The numbers that follow are not calculations or measurements: all are machine-learned estimates of what the specified method would give. Some random noise has been added.

In ML-predicted HSE06, the binding energy (drop in energy from two distant neutral defects to one neutral pair) associated with Nb at an interstitial site paired with Sc substituting for Ge at nearest-neighbour distance in quartz-type GeO2 is 4.9 eV.
Here the binding energy (separated minus paired, all defects neutral) for a pair of adjacent defects in monolayer MoTe2 comprising the Li_Te substitutional defect and Bi at a site normally held by Mo is given by ML-predicted HSE06 as about 1.5 eV.
Method: ML-predicted HSE06; property: pairwise binding energy; structure: a pair of adjacent defects in rutile GeO2 comprising Pt at an interstitial site and the W interstitial (remark: all defects neutral); value: about 1.52 eV.
For reference, the ML-predicted HSE06 pairing energy (isolated neutral defects minus neutral pair, positive if bound) for substitutional P on the Ge site next to O at an interstitial site in rutile GeO2 is 2.0 eV.
Within ML-predicted HSE06, the pair stabilization energy (energy saved by combining two neutral defects into a neutral complex) for Sr on the Al sublattice paired with the Ti_i defect at nearest-neighbour distance in α-Al2O3 comes to 7.0 eV.
